Estimates for ideal, clean interfaces

crystal, functional, remark, work of separation [J/m²]
film of CoSn₂(110) (I4/mcm) on MgGeP₂(101) (I4̄2d), ML-r2SCAN+rVV10, this method failed a lab check: work of separation, 1.34
CuZn(110) on ZrO2(001) (baddeleyite structure), ML-r2SCAN+rVV10, this method failed a lab check: a work of adhesion's change between two substrates, 0.89
I41/amd YSi2(103) on Pbam Y4C5(110), ML-r2SCAN+rVV10, -, 1.66
film of Pd₂Si(101̄0) (P6̄2m) on ZrSi(111) (Cmcm), ML-r2SCAN+rVV10, -, 2.99
P-3m1 HfTe2(0001) on P4/mmm FePd(101), ML-r2SCAN+rVV10, -, 1.1
P63/mmc AuSn(10-10) on Pca21 Bi2MoO6(110), ML-r2SCAN+rVV10, this method failed a lab check: work of separation, 0.66
F-43m NiMnSb(111) on C2/m TaTe2(20-1), ML-r2SCAN+rVV10, -, 1.34
film of Co₂B(211) (I4/mcm) on IrO₂(101) (P4₂/mnm), ML-r2SCAN+rVV10, -, 3.22
film of Ba₂ZrO₄(001) (I4/mmm) on LiF(100) (Fm3̄m), ML-r2SCAN+rVV10, -, 0.48
Pm-3m Pd3Sn(111) on Fm-3m CoSi2(111), ML-r2SCAN+rVV10, -, 2.89
film of SrSn₂As₂(0001) (R3̄m) on YZn(100) (Pm3̄m), ML-r2SCAN+rVV10, -, 1.59
film of Ag(110) (Fm3̄m) on W₅Si₃(110) (I4/mcm), ML-r2SCAN+rVV10, -, 2.49
film of MoP₂(010) (Cmc2₁) on V₂C(010) (Pbcn), ML-r2SCAN+rVV10, -, 2.96
film of SrTiO₃(110) (Pm3̄m) on LaSF(101) (P4/nmm), ML-r2SCAN+rVV10, -, 1.51
film of PrCd(100) (Pm3̄m) on YSi₂(001) (I4₁/amd), ML-r2SCAN+rVV10, -, 2.65
Cmcm Nb2B3(010) on Cmcm LaRh(010), ML-r2SCAN+rVV10, -, 2.5